Rough figures, taken from calculations and perturbed at random

HfO2 (space group Pca21), C_O-C_O pair | approximate HSE06 (remark: a level of C_O–C_O may be missing) | complex binding energy for total charge -2: 3.04 eV
wurtzite GaN, single Ga vacancy paired with the O-on-N substitution at nearest-neighbour distance | approximate HSE06 | energy gain upon O_N(+1) + v_Ga(-1) → O_N–v_Ga(0): 1.75 eV
Hf0.5Zr0.5O2 in hafnia's polar orthorhombic form, with Hf and Zr in alternate (001) planes, F on O's site next to N on O's site | approximate HSE06 | complex binding energy for total charge -2: -0.05 eV
4H-SiC, nearest-neighbour configuration of the Be_Si substitutional defect and the Mg_Si substitutional defect | approximate HSE06 | binding energy (positive if they attract) (between neutral defects): 0.85 eV